hexagonal Na₃As (101̄0) on a cubic PbSe (110) substrate; ML-r²SCAN+rVV10 with HSE06 band edges; valence band offset (Na₃As relative to PbSe) 0.16 eV
tetragonal ZnGeAs₂ (110) on a rhombohedral Fe₂O₃ (101̄1) substrate; ML-r²SCAN+rVV10 with HSE06 band edges; valence band offset (ZnGeAs₂ relative to Fe₂O₃) 2.16 eV
cubic GaP (110) on a tetragonal SnO₂ (100) substrate; ML-r²SCAN+rVV10 with HSE06 band edges; valence band offset (GaP relative to SnO₂) 2.67 eV
Cmce Ba2PdF6(100) on I-42d CuInTe2(110), fit 2; ML-r²SCAN+rVV10 with HSE06 band edges; valence band offset (Ba₂PdF₆ relative to CuInTe₂) -3.09 eV
tetragonal Bi₂OS₂ (001) on a tetragonal Cs₂HgO₂ (001) substrate; ML-r²SCAN+rVV10 with HSE06 band edges; valence band offset (Bi₂OS₂ relative to Cs₂HgO₂) -0.68 eV
monoclinic ZnV₂O₆ (101̄) on a hexagonal SrCuAs (112̄0) substrate; ML-r²SCAN+rVV10 with HSE06 band edges; valence band offset (ZnV₂O₆ relative to SrCuAs) -3.34 eV
P-3m1 ZrS2(0001) on F-43m VFeSb(110); ML-r²SCAN+rVV10 with HSE06 band edges; valence band offset (ZrS₂ relative to VFeSb) -0.47 eV
cubic Cu₂O (110) on a tetragonal Cu₂CdSnTe₄ (001) substrate; ML-r²SCAN+rVV10 with HSE06 band edges; valence band offset (Cu₂O relative to Cu₂CdSnTe₄) -0.31 eV
trigonal MgBe₂N₂ (0001) on a cubic BaSnO₃ (100) substrate; ML-r²SCAN+rVV10 with HSE06 band edges; valence band offset (MgBe₂N₂ relative to BaSnO₃) 1.93 eV
Pm-3m KMgF3(110) on P42/mnm Bi2MgO6(110); ML-r²SCAN+rVV10 with HSE06 band edges; valence band offset (KMgF₃ relative to Bi₂MgO₆) -2.40 eV
monoclinic YTaO₄ (001) on a tetragonal BaSrTi₂O₆ (100) [perovskite (110)] substrate; ML-r²SCAN+rVV10 with HSE06 band edges; valence band offset (YTaO₄ relative to BaSrTi₂O₆) -0.59 eV
orthorhombic BaGeO₃ (001) on a cubic BaSnO₃ (110) substrate; ML-r²SCAN+rVV10 with HSE06 band edges; valence band offset (BaGeO₃ relative to BaSnO₃) -0.27 eV
R-3m RbHoO2(0001) on P3221 SiO2(10-11), fit 4; ML-r²SCAN+rVV10 with HSE06 band edges (remark: 4f levels left out); valence band offset (RbHoO₂ relative to SiO₂) 5.89 eV
SiO₂ (110) [I4̄2d] on a hexagonal PbI₂ (0001) [4H polytype] substrate; ML-r²SCAN+rVV10 with HSE06 band edges; valence band offset (SiO₂ relative to PbI₂) -2.92 eV
P63mc InN(11-20) on Fd-3m Ge(110); ML-r²SCAN+rVV10 with HSE06 band edges; valence band offset (InN relative to Ge) -1.43 eV
C2/c Bi2Se3O10(110) on Pnma YF3(101); ML-r²SCAN+rVV10 with HSE06 band edges; valence band offset (Bi₂Se₃O₁₀ relative to YF₃) 2.76 eV
SnSe (010) [Cmcm] on a tetragonal XeF₂ (101) substrate, fit 2; ML-r²SCAN+rVV10 with HSE06 band edges; valence band offset (SnSe relative to XeF₂) 2.61 eV
Cmme Pb2OClF(010) on I-42d CuInS2(110); ML-r²SCAN+rVV10 with HSE06 band edges; valence band offset (Pb₂OClF relative to CuInS₂) -1.83 eV
cubic MgS (100) on a tetragonal Ba₄As₂O (001) substrate; ML-r²SCAN+rVV10 with HSE06 band edges; valence band offset (MgS relative to Ba₄As₂O) -1.62 eV
orthorhombic SrCO₃ (101) on a rhombohedral InBO₃ (101̄1) substrate; ML-r²SCAN+rVV10 with HSE06 band edges; valence band offset (SrCO₃ relative to InBO₃) 0.23 eV
cubic CaF₂ (111) on an orthorhombic ScAlN₂ (110) [wurtzite (10-10)] substrate; ML-r²SCAN+rVV10 with HSE06 band edges; valence band offset (CaF₂ relative to ScAlN₂) -4.67 eV
Pm-3m TlCl(100) on R-3c Al2O3(01-12); ML-r²SCAN+rVV10 with HSE06 band edges; valence band offset (TlCl relative to Al₂O₃) 2.06 eV
rhombohedral Ba₃W₂O₉ (112̄3) on a cubic Si (110) substrate; ML-r²SCAN+rVV10 with HSE06 band edges; valence band offset (Ba₃W₂O₉ relative to Si) -3.88 eV
cubic C (110) on an orthorhombic Ta₃N₅ (001) substrate; ML-r²SCAN+rVV10 with HSE06 band edges; valence band offset (C relative to Ta₃N₅) 0.43 eV
cubic ScPtSb (110) on a rhombohedral AgScO₂ (011̄2) substrate, fit 2; ML-r²SCAN+rVV10 with HSE06 band edges; valence band offset (ScPtSb relative to AgScO₂) 2.61 eV
F-43m GaSb(100) on Pm-3m BaSnO3(100); ML-r²SCAN+rVV10 with HSE06 band edges; valence band offset (GaSb relative to BaSnO₃) 3.02 eV
orthorhombic Sr₃SiO (010) on an orthorhombic LaBO₃ (101) substrate; ML-r²SCAN+rVV10 with HSE06 band edges; valence band offset (Sr₃SiO relative to LaBO₃) 5.01 eV
monoclinic MgV₂O₆ (001) on a tetragonal Cu₂HgSiTe₄ (103) substrate; ML-r²SCAN+rVV10 with HSE06 band edges; valence band offset (MgV₂O₆ relative to Cu₂HgSiTe₄) -3.13 eV
cubic InSb (100) on a cubic InP (110) substrate; ML-r²SCAN+rVV10 with HSE06 band edges; valence band offset (InSb relative to InP) 0.86 eV
trigonal MgI₂ (0001) on a tetragonal SnO₂ (110) substrate; ML-r²SCAN+rVV10 with HSE06 band edges; valence band offset (MgI₂ relative to SnO₂) 2.13 eV
tetragonal Ba₂ZnN₂ (101) on a tetragonal TeO₂ (110) substrate; ML-r²SCAN+rVV10 with HSE06 band edges; valence band offset (Ba₂ZnN₂ relative to TeO₂) 1.88 eV
cubic SrSe (100) on a cubic BeTe (110) substrate; ML-r²SCAN+rVV10 with HSE06 band edges; valence band offset (SrSe relative to BeTe) -0.30 eV